## Sr3PtRuO6 in C2/c, platinum–ruthenium anti-site defect pair, charge: 0
ML-r2SCAN+U results
ΔE for site exchange of a nearby atom pair: 1.2 eV

## Dy2ScGe2 in P4/mbm
ML-DFT-r2SCAN results
compression modulus: 84 GPa

## monoclinic Y2SiO5(10-1) covered by cubic PbTiO3(110)
ML-r2SCAN+rVV10 results
remark: this method failed a lab check
ideal work of separation: 1.6 J/m2

## MnSb2O6Te in C2/c
ML-r2SCAN+U results
shear modulus: 23 GPa